Properties predicted by machine learning for possibly hypothetical materials (not first-principles results):

an Os contact on BeTe(110) was studied in ML-r2SCAN meta-GGA, where its interfacial energy γ equals 2.32 J m⁻².

Within ML-r2SCAN meta-GGA, an Y₅Si₃ contact on InAs(110) is found to have an interfacial energy γ of -1.16 J m⁻².